diarsenic trisulfide (#2), Sb dopant on an As site / ML-DD-RSH-CAM (remark: further charges may be stable) / (0/+) donor level above the valence band 0.3 eV
ReSi3P3 (Pm), interstitial H / ML-HSE06 (remark: further charges may be stable) / (0/+) donor level above the valence band 1.1 eV
LaMg<sub>2</sub>MnGaP<sub>4</sub> (#2), Pt dopant on a P site / ML-r²SCAN+rVV10 with HSE06 band edges (remark: further charges may be stable) / (0/+) donor level above the valence band 0.5 eV
NiZnO<sub>2</sub> (#156), Gd dopant on a Ni site / ML-DD-RSH-CAM (remark: further charges may be stable; 4f levels left out) / (0/+) donor level above the valence band 3.9 eV